Surrogate-model predictions for real and hypothetical materials

When melt-quenched amorphous Ta2O5-SiO2-La2O3 (molar ratio 34.4:47.3:18.3) is calculated with ML-r²SCAN+rVV10 (remark: a learned potential made the glass), the E is 77 GPa.
We ran ML-r²SCAN+rVV10 on melt-quenched amorphous CaO-Al2O3-P2O5 (molar ratio 61.1:23.6:15.3) (remark: a learned potential made the glass) and found that its E is 76 GPa.